| Compound | Space group | System | Functional | Ionization potential (IP) [eV] |
|---|---|---|---|---|
| Ca$_4$O$_2$F$_6$ | Cmmm, #65 | (1 3 1) surface plane | ML-r2SCAN+rVV10 | 4.95 |
| Sr2MnCd2As2O2 | I4/mmm | (105) surface | ML-r²SCAN | 3.20 |